These calculated values have been blurred a little, so none is exact

| Crystal | Symmetry | System | Functional | Remark | Result |
|---|---|---|---|---|---|
| Al2O3 | R-3c | migration of interstitial Mo, corundum, charge +2, unpaired electrons: 2 | approximate HSE06 | 1 of the search's elastic bands or relaxations gave no result, which could hide a lower path | migration enthalpy (along [0 0 1]) 3.71 eV |
| SiGe | F-43m | Sn_int(0), ordered zinc-blende | approximate r2SCAN | - | long-range migration barrier (in all three dimensions) 1.07 eV |
| GeO2 | P42/mnm | interstitial Pd atom, q = 0, rutile | approximate HSE06 | - | energy barrier for diffusion (excluding formation) (along [0 0 1]) 0.39 eV |
| ZnSe | F-43m | Si in interstitial configuration in charge state 0, zinc-blende | approximate r2SCAN | - | migration enthalpy (in all three dimensions) 0.38 eV |